formula & symmetry & theory & result \\
\hline
orthorhombic Ca$_{3}$BaPo$_{4}$ & Cmmm & ML-DFT-HSE06 & ε$_{∞}$ 6.46 \\
orthorhombic potassium metazirconate (K$_{2}$ZrO$_{3}$) & Pnma & ML-DFT-r2SCAN & ε$_{∞}$ 2.96 \\
Ca2MgCrN4 & I-4 & ML-DFT-r2SCAN & electronic contribution to the dielectric constant from r2SCAN 6.07 \\
SrLi4Ca3Fe4F24 & C2/c & ML-DFT-HSE06 & ε$_{∞}$ 2.17 \\
SrCu3O4 & Cmmm & ML-DFT-HSE06 & ε$_{∞}$ 4.47 \\
monoclinic Be$_{2}$SiON$_{2}$ & C2 & ML-DFT-r2SCAN & ε$_{∞}$ 3.80 \\
trigonal Pb$_{3}$Mn$_{3}$WO$_{14}$V$_{2}$ & P321 & ML-r²SCAN+U and HSE06 & ε$_{∞}$ 4.34 \\
Ag2MoS3 & P21/c & ML-DFT-r2SCAN & ε$_{∞}$ 11.1 \\
rhombohedral BiPbO$_{3}$ & R$\bar{3}$ & ML-r²SCANh & ε$_{∞}$ 6.02 \\
SrAlO(BO3) & Ccc2 & ML-DFT-r2SCAN & ε$_{∞}$ 2.55 \\
Ra7MgMoO25 & P21/c & ML-DFT-HSE06 & ε$_{∞}$ 3.16 \\
monoclinic Ca$_{2}$Mn$_{2}$Si$_{4}$O$_{11}$(OH)$_{4}$·2H$_{2}$O & C2 & ML-r²SCAN+U and HSE06 & ε$_{∞}$ 2.84 \\
Zr2SeSO8 & #65 & ML-HSE06, on the structure from r²SCAN+U & ε$_{∞}$ 3.73 \\
triclinic diantimony tritelluride (Sb$_{2}$Te$_{3}$) & P$\bar{1}$ & ML-DFT-r2SCAN & electronic contribution to the dielectric constant from r2SCAN 16.6 \\
CsMg4V3O12 & I-42d & ML-DFT-r2SCAN & ε$_{∞}$ 3.26 \\
tetragonal sodium yttrium sulfide (NaYS$_{2}$) & I4$_{1}$22 & ML-DFT-r2SCAN & ε$_{∞}$ 4.81 \\
monoclinic In$_{3}$Mg$_{3}$N$_{5}$ & P2/m & ML-DFT-r2SCAN & electronic contribution to the dielectric constant from r2SCAN 6.82 \\
tetragonal CdLiRbTe$_{2}$ & I$\bar{4}$m2 & ML-r²SCAN and r²SCAN+rVV10 & ε$_{∞}$ 5.46 \\
rhombohedral AlLa$_{3}$O$_{6}$ & R$\bar{3}$ & ML-DFT-r2SCAN & electronic contribution to the dielectric constant from r2SCAN 4.07 \\
monoclinic AcSbS$_{3}$ & P2$_{1}$/m & ML-DFT-r2SCAN & electronic contribution to the dielectric constant from r2SCAN 8.5 \\
rhombohedral ZnMgS$_{2}$ & R3m & ML-r²SCAN and r²SCAN+rVV10 & ε$_{∞}$ 4.56 \\
monoclinic CrBiSe$_{4}$F & P2$_{1}$ & ML-DFT-r2SCAN & ε$_{∞}$ 10.2 \\
orthorhombic Zn$_{3}$HgGe$_{3}$Bi$_{4}$Se$_{16}$ & Fdd2 & ML-DFT-r2SCAN & electronic contribution to the dielectric constant from r2SCAN 9.5 \\
triclinic C$_{16}$H$_{12}$BrMnN$_{2}$O$_{3}$S & P$\bar{1}$ & ML-DFT-HSE06 & ε$_{∞}$ 3.14 \\
cubic LuLiK$_{2}$F$_{6}$ & Fm$\bar{3}$m & ML-DFT-HSE06 & ε$_{∞}$ 2.02 \\
monoclinic Ga$_{2}$Mg$_{2}$O$_{5}$ & P2$_{1}$/m & ML-DFT-HSE06 & ε$_{∞}$ 3.17 \\
orthorhombic Cs$_{5}$Na$_{4}$HgBi$_{4}$As$_{4}$Au$_{7}$ & Cmcm & ML-r²SCAN and r²SCAN+rVV10 & ε$_{∞}$ 10.9 \\
trigonal ZnCuLaP$_{2}$ & P3m1 & ML-DFT-r2SCAN & ε$_{∞}$ 16.8 \\
orthorhombic NbAg$_{3}$Te$_{2}$Se$_{2}$ & Cmm2 & ML-r²SCAN and r²SCAN+rVV10 & ε$_{∞}$ 6.43 \\
MgNi3F8 & P-1 & ML-r²SCAN+U and HSE06 & ε$_{∞}$ 2.28 \\
triclinic TiNbO$_{3}$ & P1 & ML-r²SCAN+U and HSE06 & ε$_{∞}$ 8.5 \\
monoclinic Rb$_{5}$K$_{2}$Cs$_{5}$F$_{12}$ & Cc & ML-DFT-r2SCAN & electronic contribution to the dielectric constant from r2SCAN 2.14 \\